ML-r2SCAN meta-GGA predicts that Y2Hg4InGa3 (P-4m2) has an imaginary part of the interband dielectric function at 1.25 eV of 31.0.
ML-r2SCAN+rVV10 predicts that TiSeTe (P21/m) has an imaginary part of the interband dielectric function at 1.25 eV of 20.0.